formula; space group; case; method; result
Nd4Pd3O12; Cc; for T = 300 K; ML-r²SCAN; tunnelling percent of conductivity 18.2
LaNiAgSn2Rh; C2/m; -; ML-r²SCAN; interband ε2 (1.5 eV) 16.2
Ag4TiS4; I-42m; -; ML-r²SCAN; hole mass (along c) 2.07 m_e
Ti4Cu2TePd12; Cmmm; -; ML-r²SCAN; rms Fermi velocity 2.97 ×10⁵ m/s
MgCuBi; P63/mmc; -; ML-r2SCAN+rVV10; Debye temperature 184 K
Sc3GaGe3; Cmcm; -; ML-r²SCAN; rms Fermi velocity 3.83 ×10⁵ m/s
Bi4Zn2O; Fd-3m; neutral vacant bismuth site, in the bismuth-rich limit; ML-r²SCAN; change of net moment 0.00 μB
Y3TaO7 (100) (C2221) covered by NaTmS2 (10-14) (R-3m), lattice match 2; -; -; ML-r2SCAN+rVV10; interface dipole 1.54 eV